Estimated by a model fitted to DFT

Calculations on NbB2(0001)/Ta(111) with ML-r²SCAN+rVV10 yield an interface separation energy of 4.98 J/m2.
Calculations on Ta2Se(001)/Ti5Si4(001) with ML-r²SCAN+rVV10 yield an interface separation energy of 1.31 J/m2.
Calculations on Al(111)/AgCu2PS4(010) with ML-r²SCAN+rVV10 (remark: this method failed a lab check: work of separation) yield an interface separation energy of 0.79 J/m2.
Calculations on TiAl3(112)/MgI2(0001) with ML-r²SCAN+rVV10 (remark: this method failed a lab check: work of separation) yield an interface separation energy of 0.29 J/m2.
Calculations on Mo(100)/V3S(110) with ML-r²SCAN+rVV10 yield an interface separation energy of 5.4 J/m2.
Calculations on W2C(101)/Ge2Sb2Te5(0001) with ML-r²SCAN+rVV10 (remark: this method failed a lab check: work of separation) yield an interface separation energy of 2.27 J/m2.
With ML-r²SCAN+rVV10, we obtain for LaCu2(10-11)/TmTl(100) an interface separation energy of 2.24 J/m2.
With ML-r²SCAN+rVV10, we obtain for Be(0001)/CsPbCl3(100) (remark: this method failed a lab check: work of separation) an interface separation energy of 0.46 J/m2.
With ML-r²SCAN+rVV10, we obtain for Nb4N5(001)/CaO(100) (remark: this method failed a lab check: work of separation) an interface separation energy of 1.3 J/m2.
With ML-r²SCAN+rVV10, we obtain for Ta3AlC2(0001)/As2Te3(100) (remark: this method failed a lab check: work of separation) an interface separation energy of 2.26 J/m2.
Calculations on Pm-3n V3Si(110) on Pm-3m ZrIr3(100) with ML-r²SCAN+rVV10 yield an interface separation energy of 6.3 J/m2.
Calculations on Zr2Si(101)/Ti2GaC(0001) with ML-r²SCAN+rVV10 yield an interface separation energy of 3.55 J/m2.